Machine-learning estimates, not calculations

| compound | functional | remark | ideal work of separation [J/m2] |
|---|---|---|---|
| ZrN(100) (Fm-3m)/Nb4O5(101) (P42/nmc) interface | ML-predicted r²SCAN+rVV10 | - | 2.12 |
| ZrRu(100) (Pm-3m)/Cu2CdGeSe4(103) (I-42m) interface | ML-predicted r²SCAN+rVV10 | this method failed a lab check: work of separation | 3.17 |
| V3Sb(110) (Pm-3n)/FeP2(010) (Pnnm) interface | ML-predicted r²SCAN+rVV10 | this method failed a lab check: work of separation | 5.11 |
| ZrIr3(100) (Pm-3m)/Ir(110) (Fm-3m) interface | ML-predicted r²SCAN+rVV10 | - | 5.73 |
| Pm-3m ZrRh3(111) on P-3m1 Ti2O(01-11) | ML-predicted r²SCAN+rVV10 | - | 4 |
| SrHfO3(010) (Pnma)/AlInAs2(112) (P-4m2) [zincblende (110)] interface | ML-predicted r²SCAN+rVV10 | - | 1.03 |
| YH2(110) (Fm-3m)/TiGa3(001) (I4/mmm) interface | ML-predicted r²SCAN+rVV10 | - | 1.71 |
| Fe(111) (Im-3m)/BiF3(101) (Pnma) interface | ML-predicted r²SCAN+rVV10 | this method failed a lab check: work of separation | 1.46 |
| NbB2(0001) (P6/mmm)/Pd2Si(11-21) (P-62m) interface | ML-predicted r²SCAN+rVV10 | - | 4.11 |
| Pm-3m ZrIr3(100) on Cmcm Sr3Sn2O7(100) | ML-predicted r²SCAN+rVV10 | this method failed a lab check: work of separation | 2.28 |
| NdZn(100) (Pm-3m)/PtAs2(100) (Pa-3) interface | ML-predicted r²SCAN+rVV10 | this method failed a lab check: work of separation | 2.93 |
| TaB(001) (Cmcm)/WN(0001) (P-6m2) interface | ML-predicted r²SCAN+rVV10 | - | 5.96 |
| Ta2Ni(110) (I4/mcm)/Sm(0001) (P63/mmc) interface | ML-predicted r²SCAN+rVV10 | - | 3.57 |
| FeAl6(001) (Cmcm)/Fe3Al2Si4(010) (Cmcm) interface | ML-predicted r²SCAN+rVV10 | - | 2.93 |
| Fm-3m Co2FeAl(110) on Pm-3m YMg(100) | ML-predicted r²SCAN+rVV10 | - | 3.12 |
| SrMoO4(112)/Al(111) interface | ML-predicted r²SCAN+rVV10 | this method failed a lab check: a work of adhesion's change between two substrates | 0.7 |
| P-6m2 TaN(10-10) on P63/mmc MoSe2(0001) | ML-predicted r²SCAN+rVV10 | this method failed a lab check: work of separation | 0.46 |
| TiAl(110) (P4/mmm)/TmMg(110) (Pm-3m) interface | ML-predicted r²SCAN+rVV10 | - | 2.38 |
| Pnma Ru2Si(010) on P4/mmm FePt(100) | ML-predicted r²SCAN+rVV10 | - | 4.46 |
| Ir(110) (Fm-3m)/La2O2Te(102) (I4/mmm) interface | ML-predicted r²SCAN+rVV10 | this method failed a lab check: work of separation | 1.62 |
| ScB12(100) (Fm-3m)/Cu(110) (Fm-3m) interface | ML-predicted r²SCAN+rVV10 | - | 3.26 |
| ScTaO4(11-1) (P2/c)/BaS3(001) (P-421m) interface | ML-predicted r²SCAN+rVV10 | - | 0.72 |
| Te(10-10) (P3121)/BaSiO3(001) (P212121) interface | ML-predicted r²SCAN+rVV10 | - | 0.29 |
| Pd2Ge(11-21) (P-62m)/Pd2Si(11-21) (P-62m) interface | ML-predicted r²SCAN+rVV10 | - | 3.07 |